CaBeSeO (P3₁21, #152), (0001) facet; ML-DFT-r2SCAN; specific surface energy 0.73 J/m²